Estimates for ideal, clean interfaces

tetragonal MnPd(001)/cubic PrN(100) interface; ML-r2SCAN+rVV10 (remark: this method failed a lab check: work of separation); work of separation 2.07 J/m²
cubic Fe(110)/orthorhombic IrSi(010) interface; ML-r2SCAN+rVV10; work of separation 4.19 J/m²
trigonal SiO$_{2}$(01$\bar{1}$1)/cubic InAs(110) interface; ML-r2SCAN+rVV10; work of separation 0.48 J/m²
cubic Ti$_{3}$InN(100)/trigonal TiSe$_{2}$(0001) interface; ML-r2SCAN+rVV10; work of separation 1.74 J/m²
cubic Cu(111)/tetragonal Hf$_{2}$Si(211) interface; ML-r2SCAN+rVV10; work of separation 3.48 J/m²
Cmcm LaRh(010) on P63/mmc Mg(0001); ML-r2SCAN+rVV10; work of separation 1.25 J/m²
tetragonal AgIn$_{5}$Se$_{8}$(001)/orthorhombic PdSe$_{2}$(001) interface; ML-r2SCAN+rVV10; work of separation 0.39 J/m²
cubic Nb(110)/hexagonal MoP(10$\bar{1}$1) interface; ML-r2SCAN+rVV10; work of separation 4.56 J/m²